{"formula": "ML WSi2N4/Mg (10-10) interface", "xc": "ML-r²SCAN+rVV10", "rigid work of separation [J m-2]": 0.2}
{"formula": "Al host with S solute at T = 450 K", "xc": "ML-r2SCAN", "free energy of grain boundary segregation [eV]": -1.1}
{"formula": "Cd(NO3)2·4H2O", "sg": "Fdd2", "xc": "ML-r²SCAN+rVV10", "m_e* [m_0]": 15}
{"formula": "a-Sr0.63B0.23Al0.14O0.63N0.37", "xc": "ML-r²SCAN+rVV10", "remark": "a learned potential made the glass", "Young's modulus (Y) [GPa]": 56}
{"formula": "a-Al2O3 with a crystalline Co3W overlayer", "xc": "ML-r2SCAN", "remark": "a learned potential made the glass", "unrelaxed work of adhesion [J m-2]": 2.1}
{"formula": "cubic CeZn3Cu2O5", "sg": "Pm-3m, No. 221", "case": "(100) facet", "xc": "ML-RPBE", "adsorption energy of atomic nitrogen at the GGA-RPBE level [eV]": 1.2}
{"formula": "Ho2O2Se (01-11) (P-3m1)/CdTe (100) (F-43m), lattice match 2", "xc": "ML-r²SCAN+rVV10 with HSE06 band edges", "remark": "4f levels left out", "valence band discontinuity ΔE_v (positive if higher in Ho2O2Se) [eV]": -0.7}
{"formula": "Ag2ScInSe4", "sg": "I-4", "case": "Sc vacancy", "xc": "ML-r²SCAN+rVV10 with HSE06 band edges", "remark": "further charges may be stable", "transition level ε(-/0) measured from the VBM [eV]": 0.7}
{"formula": "tetragonal BaSrHg", "sg": "I4/mmm, No. 139", "xc": "ML-r²SCAN+rVV10", "shear modulus G [GPa]": 11}
{"formula": "triclinic Cs6NaPb5Br18", "sg": "P-1, No. 2", "case": "(011) facet", "xc": "ML-r²SCAN+rVV10", "E_surf [J m-2]": 0.2}
{"formula": "monoclinic Rb4Te2PdSe4", "sg": "Cm, No. 8", "xc": "ML-HSE06 with spin-orbit coupling", "predicted energy band gap [eV]": 1.3}
{"formula": "rhombohedral Sc2MnWO6", "sg": "R3, No. 146", "xc": "ML-r²SCAN+U", "bulk modulus [GPa]": 178}
{"formula": "AgGaW2O8", "sg": "C2/c", "xc": "ML-r2SCAN", "remark": "without LO-TO splitting", "highest-frequency Γ mode without LO–TO splitting [cm^-1]": 930}
{"formula": "U2Mo2PtO10", "sg": "Fmm2", "xc": "ML-HSE06", "predicted energy band gap [eV]": 1.3}
{"formula": "tetragonal Hf2ZrSc6P6", "sg": "P4/mbm, No. 127", "case": "P–Sc antisite pair, charge: 0", "xc": "ML-r2SCAN", "antisite pair formation energy (nearby sites) [eV]": 5.2}
{"formula": "La4Y2Sn3S12O3", "sg": "Pbam", "xc": "ML-r²SCAN+rVV10", "predicted energy band gap [eV]": 1.3}
{"formula": "Sr2BN2F", "sg": "Pnma", "case": "I on F's site", "xc": "ML-r²SCAN with HSE06 band edges", "remark": "further charges may be stable", "transition level ε(-/0) measured from the VBM [eV]": 3.3}
{"formula": "TiAl (101)/Si3N4 (0001) (β-silicon nitride structure)", "xc": "ML-r²SCAN+rVV10 with HSE06 band edges", "Φ_Bn [eV]": 3.5}
{"formula": "monoclinic Ga2O3", "sg": "C2/m, No. 12", "case": "Ga-site Sb", "xc": "ML-PBE0", "remark": "further charges may be stable", "transition level ε(0/+) measured from the VBM [eV]": 3.8}
{"formula": "monoclinic DyTaO4", "sg": "C2/c, No. 15", "xc": "ML-r2SCAN", "remark": "without LO-TO splitting", "highest-frequency Γ mode without LO–TO splitting [cm^-1]": 813}
{"formula": "orthorhombic Sc3NiN4", "sg": "Immm, No. 71", "case": "(001) facet", "xc": "ML-RPBE", "adsorption energy of atomic hydrogen at the GGA-RPBE level [eV]": -0.7}
{"formula": "tetragonal Li4CuTiSi2O9", "sg": "P4mm, No. 99", "case": "neutral missing O atom, oxygen chemical potential at its upper limit", "xc": "ML-r2SCAN", "energy of formation [eV]": 4.0}
{"formula": "ML BiOBr/Sn (100) interface", "xc": "ML-r²SCAN+rVV10", "rigid work of separation [J m-2]": 0.3}
{"formula": "CuAs10", "sg": "P-1", "xc": "ML-r²SCAN+rVV10", "shear modulus G [GPa]": 16}